{"formula": "Si16BC14N", "sg": "P1", "case": "Pb on B's site", "xc": "ML-r²SCAN with HSE06 band edges", "remark": "further charges may be stable", "transition level above valence band (0/-1) [eV]": 1.9}
{"formula": "Ru3ZnSiAl", "sg": "P4mm", "xc": "ML-DFT-r2SCAN", "shear modulus [GPa]": 113}
{"formula": "Mg2MoNb2O8", "sg": "Immm", "xc": "ML-r²SCAN+U", "mean electron mass [m_e]": 2.3}
{"formula": "SrTiO3(100) (Pm-3m) with a CsCuO(100) (Cmcm) overlayer", "xc": "ML-r²SCAN+rVV10 with HSE06 band edges", "valence offset (film less substrate) [eV]": 1.9}
{"formula": "C15H10F5NO", "sg": "Cc", "xc": "ML-r²SCAN+rVV10", "hole mass [m_e]": 11}
{"formula": "a-Si-Al-O-N (cation ratio Si:Al = 91:9, N/(N+O) = 0.09)", "xc": "ML-DFT-r2SCAN", "remark": "a learned potential made the glass", "predicted gap with tail states [eV]": 4.4}
{"formula": "amorphous titanium tellurium oxide (Te/(Ti+Te) = 0.08)", "xc": "ML-r²SCAN+rVV10", "remark": "a learned potential made the glass", "formation energy [eV/atom]": -3.1}
{"formula": "LaSc3Te6", "sg": "R-3", "xc": "ML-r²SCAN+rVV10", "mean lattice thermal conductivity with one isotope of each element at 300 K by the Boltzmann equation in r2SCAN [W/(m K)]": 1.5}